Approximate values: calculated results with some random noise added.

With approximate r2SCAN (VASP, relaxed), the segregation energy from the bulk for B for Ge in plane 2 (site 5, with 3 Ge and 1 Si as neighbours) at a contact of amorphous Ti0.50(Si,Ge)0.50 on Si0.5Ge0.5, wide sample 9 is 0.22 eV.
For sample 4 of the Si/amorphous Ti₀.₅₀Si₀.₅₀ junction with Si replaced by As at site 5 of the film (neighbour shell of 7 Ti and 1 Si), approximate HSE06 (Ansatz, unrelaxed) gives the segregation energy from the bulk as about -0.8 eV.
Using approximate r2SCAN, we find that the free energy of segregation to grain boundaries for Os in Pd at 500 K is about -0.4 eV.
For the 2D heterostructure BiOBr/Bi₂Te₃ (remark: this method failed a lab check: barrier for holes), the approximate r2SCAN+rVV10 with HSE06 band edges hole barrier from the lower sheet into the upper is 2.1 eV.
In the case of tantalum at the hafnium position next to zirconium at the hafnium position in o-HfO₂ (Pca2₁, No. 29), the binding energy (positive if they attract) (Ta_Hf(+1) + Zr_Hf(0) → Ta_Hf–Zr_Hf(+1)) from approximate PBE0 is about -0.20 eV.
In the case of the monolayer SnO/Ti (101̄1) interface, the unrelaxed work of separation from approximate r2SCAN+rVV10 is about 2.7 J/m².
Density functional theory with approximate HSE06 puts the binding energy (positive if they attract) (between neutral defects) for Al on Hf's site next to Al on Hf's site in HfZrO4 (Pc, an ordered alloy) (remark: the host may rearrange around Al_Hf–Al_Hf(0)) at about 1.48 eV.
The approximate HSE06 + SOC value of the hole barrier from the first layer into the second for Si0.65625Ge0.34375/Si0.78125Ge0.15625Sn0.0625 on Si0.5Ge0.5(001) is 0.14 eV.
For In on BAs(001) (remark: this method failed a lab check: a barrier's change between two contacts on one III–V crystal; this method failed a lab check: a barrier's change between two nitrides or other such compounds on Si or Ge), approximate r2SCAN with HSE06 band edges gives the electron barrier as 1.50 eV.
The table lists the approximate r2SCAN+rVV10 with HSE06 band edges valence offset (film less substrate) for a PbSe (110)/GdAlO₃ (001) heterostructure (remark: 4f levels left out) as about 3.41 eV.
When N on O's site next to a vacancy of O in hexagonal La2O3 (P-3m1) (remark: N_O–v_O(+7) has rearranged away from the named sites; N_O–v_O(+7) may not be converged; the host may rearrange around N_O(+5); N_O(+5) may not be converged; a level of N_O–v_O may be missing) is treated with approximate PBE0, the binding energy (positive if they attract) (N_O(+5) + v_O(+2) → N_O–v_O(+7)) is -0.64 eV.
